Machine-learning estimates, not calculations

TiGe2(010) [Fddd] deposited on Ti2O3(0001) [R-3c] was studied in surrogate r2SCAN+rVV10, where its ideal work of separation equals 1.97 J/m2. Within surrogate r2SCAN+rVV10, Co(110) [Fm-3m] deposited on Cu2CdSiTe4(110) [I-42m] (remark: this method failed a lab check: work of separation) is found to have an ideal work of separation of 1.93 J/m2.